β-(In0.125Ga0.875)2O3–β-Al1.25In0.5Ga0.25O3 heterointerface, strained to β-Al0.5Ga1.5O3 (001) by an ML model of a dielectric-dependent hybrid+SOC (remark: this method failed a lab check) -> electron barrier from the first layer into the second 0.59 eV
Sr0.5Pb0.5Zr0.25Hf0.75O3–KTaO3 heterointerface, strained to KTaO3 (001) by an ML model of a dielectric-dependent hybrid+SOC (remark: this method failed a lab check) -> electron barrier from the first layer into the second -1.13 eV
β-(In0.25Ga0.75)2O3–β-(In0.125Ga0.875)2O3 heterointerface, strained to β-Al0.25In0.25Ga1.5O3 (010) by an ML model of a dielectric-dependent hybrid+SOC (remark: this method failed a lab check) -> electron barrier from the first layer into the second 0.24 eV
Sr0.5Pb0.5Sn0.5Ti0.5O3–AgTaO3 heterointerface, strained to LaGaO3 (001) by an ML model of a dielectric-dependent hybrid+SOC (remark: this method failed a lab check) -> electron barrier from the first layer into the second -0.77 eV